# A fitted model's guesses for real and hypothetical materials

SNiBe2 (Fm-3m, No. 225) by ML-DFT (r2SCAN) → estimated band gap 0.0 eV
Sr6TaGa2Cu4O18 (P-3m1, No. 164) by ML-DFT (r2SCAN) → estimated band gap 0.0 eV
MnPt5Si (P4/mmm, No. 123) by ML-DFT (r2SCAN) → estimated band gap 0.0 eV
AgCaPO4 (P31c, No. 159) by ML-DFT (r2SCAN) → estimated band gap 2.7 eV
NiSiB (P21/c, No. 14) by ML-DFT (r2SCAN) → estimated band gap 0.0 eV
CsCu5S3 (Pmma) by ML-DFT (r2SCAN) → estimated band gap 0.4 eV
WSi6In (P4/mmm, No. 123) by ML-DFT (r2SCAN) → estimated band gap 0.0 eV
GaGeTe (gallium germanium telluride) (Imm2, No. 44) by ML-r2SCAN+rVV10 → estimated band gap 0.6 eV
CaCo2Ge2 (I4/mmm) by ML-DFT (r2SCAN) → estimated band gap 0.0 eV
Zn3Ga2Te3MoO18 (P1) by ML-r2SCAN+U+rVV10 → estimated band gap 2.2 eV
Sc10ZrO2N10 (C2/m, No. 12) by ML-DFT (r2SCAN) → estimated band gap 0.6 eV
Ba2Sr6Ga5Co3Ag2 (P2/m, No. 10) by ML-DFT (r2SCAN) → estimated band gap 0.0 eV